{"compound": "AlGa7O12", "space_group": "P-1", "system": "Al_i, in the growth that favours it most", "method": "ML-r2SCAN with HSE06 band edges", "remark": "further charges may be stable", "midgap formation energy [eV]": 1.10}
{"compound": "BaSiN2", "space_group": "Cmce", "system": "La_Ba, in the growth that favours it most", "method": "ML-r2SCAN with HSE06 band edges", "remark": "further charges may be stable", "midgap formation energy [eV]": 0.07}
{"compound": "Al2PdO5", "space_group": "P-1", "system": "O_i, in the growth that favours it most", "method": "ML-r2SCAN with HSE06 band edges", "remark": "further charges may be stable", "midgap formation energy [eV]": 3.76}
{"compound": "BiSc3O6", "space_group": "P2_12_12_1", "system": "Bi_i, in the growth that favours it most", "method": "ML-r2SCAN with HSE06 band edges", "remark": "further charges may be stable", "midgap formation energy [eV]": 4.65}
{"compound": "CdTeO4", "space_group": "C2/m", "system": "Rh_O, in the growth that favours it most", "method": "ML-r2SCAN with HSE06 band edges", "remark": "further charges may be stable", "midgap formation energy [eV]": 3.28}
{"compound": "Ga3AlP4", "space_group": "P-43m", "system": "Si on Al's site, in the growth that favours it most", "method": "ML-r2SCAN with HSE06 band edges", "remark": "further charges may be stable", "midgap formation energy [eV]": 0.11}
{"compound": "Hf3TiO8", "space_group": "P-1", "system": "F_O", "method": "an ML model of the study of a defect (r2SCAN, against HSE06's band edges)", "remark": "further charges may be stable", "defect formation energy (DFE) with E_F at the center of the band gap, under defect-favoring growth conditions [eV]": -1.06}
{"compound": "CsTbZnSe3", "space_group": "Cmcm", "system": "Al on Zn's site, in the growth that favours it most", "method": "ML-r2SCAN+rVV10 with HSE06 band edges", "remark": "further charges may be stable", "midgap formation energy [eV]": -0.07}
{"compound": "K8Na4Cu3Te3O18", "space_group": "I4/mcm", "system": "V_Cu, in the growth that favours it most", "method": "ML-r2SCAN with HSE06 band edges", "remark": "further charges may be stable", "midgap formation energy [eV]": 2.11}
{"compound": "Nd2Tb4O9", "space_group": "C2/m, no. 12", "system": "Si substitutional on Tb, under the most favorable growth conditions for the defect", "method": "ML-r2SCAN with HSE06 band edges", "remark": "further charges may be stable", "midgap formation energy [eV]": 1.08}
{"compound": "Na2PbSe2", "space_group": "P-3m1", "system": "As_Se", "method": "an ML model of the study of a defect (r2SCAN, against HSE06's band edges)", "remark": "further charges may be stable", "defect formation energy (DFE) with E_F at the center of the band gap, under defect-favoring growth conditions [eV]": 0.60}
{"compound": "Zn2SnO4", "space_group": "Cmmm", "system": "Na_Sn, in the growth that favours it most", "method": "ML-r2SCAN with HSE06 band edges", "remark": "further charges may be stable", "midgap formation energy [eV]": 3.71}